Approximate values from a learned model for known or invented materials (not calculations)

Sr6Y2In4O15 [P2/c] by ML-G0W0 with spin-orbit coupling → estimated band-gap energy 3.92 eV
NaNiHf₂O₈ [I4̄3m, no. 217] by ML-HSE06 → estimated band-gap energy 1.85 eV
Ca₃La₆Ti₅Sb₁₆ [Pm3̄m, no. 221] by ML-HSE06 → estimated band-gap energy 0.00 eV
La2ZnSe4 [P21/m] by ML-HSE06 → estimated band-gap energy 1.17 eV
Li₂Mn(NO₃)(PO₄) [P2₁/m, no. 11] by ML-HSE06 → estimated band-gap energy 3.91 eV
CeAg₂O₃ [C2/m, no. 12] by ML-G0W0 with spin-orbit coupling → estimated band-gap energy 2.73 eV
Ni₃Fe₃O₈ [Imma, no. 74] by ML-HSE06 → estimated band-gap energy 0.25 eV
HgNb2O6 [P-3c1] by ML-HSE06 → estimated band-gap energy 3.75 eV
BaFeSi2O6 [Pccm] by ML-HSE06 → estimated band-gap energy 3.57 eV
N-apatite (Gd₅Si₃O₁₂N) by ML-HSE06 → estimated band-gap energy 3.99 eV
CaZn₂O₃ [Amm2, no. 38] by ML-HSE06 → estimated band-gap energy 3.08 eV
ordered LiAl₀.₅In₀.₅SeS [P1̄, no. 2] by ML-HSEsol → estimated band-gap energy 3.30 eV